PdAuGa₃ (Immm) by ML-DFT-r2SCAN → cohesive energy per atom with spin-orbit coupling (SOC) 3.5 eV per atom
Na₅Ti₂Si₂O₉(AsO₄) (P-1) by ML-DFT-r2SCAN → mh* (DOS) 11 mₑ
cadmium hexafluorozirconate (Fm-3m) by ML-r2SCAN+U shifted to the HSE06 gap → absorption threshold for vertical transitions at α = 1 μm⁻¹ 8.7 eV
Ba3Mg2O7 (I4/mmm), at 300 K by ML-DFT-r2SCAN → median free path of the heat carriers 25 nm
rhombohedral AgInO₂(11-20) with a cubic PbS(100) overlayer by ML-r2SCAN+rVV10 → potential step due to the interface dipole -0.1 eV
CsGaHP₃O₁₀ (C2) by ML-DFT-r2SCAN → universal anisotropic index 1.2
NaCrBMo3O8 (P21/c) by ML-r2SCAN+U → hole effective mass along the c axis 7 mₑ
Nb₂Ir₃Si₃ (Pmmm) by ML-DFT-r2SCAN → speed of sound (longitudinal) 5.8 km s⁻¹